Surrogate-model predictions

With ML-r²SCAN+rVV10, we obtain for the interface between Rh(111) and NbC(110) (remark: this method has passed no lab check, and failed one on pairs that react) a work of separation of 4.91 J/m².
Calculations on a TiO₂(101) (I4₁/amd)/half-Heusler NbFeSb(110) stack with ML-r²SCAN+rVV10 yield a work of separation of 1.5 J/m².
With ML-r²SCAN+rVV10, we obtain for the interface between Zn(0001) and O-terminated PtCoO₂(0001) (remark: this method has passed no lab check, and failed one on pairs that react) a work of separation of 2.69 J/m².
With ML-r²SCAN+rVV10, we obtain for a hexagonal Y₅Ge₃(10-10)/cubic LaS(100) stack a work of separation of 1.41 J/m².
With ML-r²SCAN+rVV10, we obtain for an A15 W(110)/Nowotny–Juza LiZnN(110) stack (remark: this method failed a lab check: work of separation) a work of separation of 3.61 J/m².
Calculations on Pm-3m FeNi3(110) on P63/mmc MnSb(10-10) with ML-r²SCAN+rVV10 yield a work of separation of 3.07 J/m².
With ML-r²SCAN+rVV10, we obtain for an orthorhombic CsPbBr₃(010)/orthorhombic perovskite KNbO₃(100) stack a work of separation of 0.56 J/m².
Calculations on a monoclinic NbAs₂(001)/hexagonal close-packed Lu(0001) stack with ML-r²SCAN+rVV10 yield a work of separation of 4.29 J/m².
Calculations on a wurtzite-derived Zn₂PN₃(100)/cubic C(111) stack with ML-r²SCAN+rVV10 yield a work of separation of 1.89 J/m².
With ML-r²SCAN+rVV10, we obtain for Im-3m Na(110) on P63/m Ca5P3O12F(11-20) (remark: this method failed a lab check: work of separation) a work of separation of 0.73 J/m².
Calculations on Pm-3m TiRe(100) on P63/mmc Ta2AlC(0001) with ML-r²SCAN+rVV10 yield a work of separation of 5.98 J/m².
With ML-r²SCAN+rVV10, we obtain for an orthorhombic BaPd(111)/hexagonal LiPd(10-11) stack a work of separation of 1.47 J/m².
With ML-r²SCAN+rVV10, we obtain for a hexagonal V₂AlC(0001)/cubic ZrN(100) stack a work of separation of 2.84 J/m².
Calculations on a tetragonal Zr₃Te(110)/sulvanite-type Cu₃VSe₄(110) stack with ML-r²SCAN+rVV10 (remark: this method failed a lab check: work of separation) yield a work of separation of 2.78 J/m².
Calculations on the interface between Sb(0001) and Ti-terminated Ti₅Si₃(10−11) with ML-r²SCAN+rVV10 (remark: this method has passed no lab check, and failed one on pairs that react) yield a work of separation of 1.88 J/m².
With ML-r²SCAN+rVV10, we obtain for a rhombohedral InF₃(10-14)/rhombohedral GeTe(11-20) stack a work of separation of 0.71 J/m².
Calculations on C2/m TaSb2(10-1) on Pmmm KAuO2(001) with ML-r²SCAN+rVV10 (remark: this method failed a lab check: work of separation) yield a work of separation of 0.38 J/m².
Calculations on a cubic ScN(100)/SiC(110) (F-43m) stack with ML-r²SCAN+rVV10 yield a work of separation of 1.33 J/m².
With ML-r²SCAN+rVV10, we obtain for a hexagonal Nb₂GaC(0001)/monoclinic Ir₄Si₅(100) stack a work of separation of 4.06 J/m².
With ML-r²SCAN+rVV10, we obtain for a D8m W₅Si₃(110)/hexagonal MoP(0001) stack a work of separation of 4.97 J/m².
Calculations on a trigonal Ti₂O(0001)/rhombohedral CaCO₃(10-11) stack with ML-r²SCAN+rVV10 (remark: this method failed a lab check: work of separation) yield a work of separation of 1.1 J/m².
With ML-r²SCAN+rVV10, we obtain for Fm-3m Co(110) on I4/m Ti5Te4(100) a work of separation of 2.27 J/m².
Calculations on a hexagonal NdGa₂(0001)/vacancy-ordered double perovskite Cs₂ZrCl₆(100) stack with ML-r²SCAN+rVV10 (remark: this method failed a lab check: work of separation) yield a work of separation of 0.42 J/m².
With ML-r²SCAN+rVV10, we obtain for a hexagonal Re(0001)/cubic ScAl₃(111) stack a work of separation of 3.99 J/m².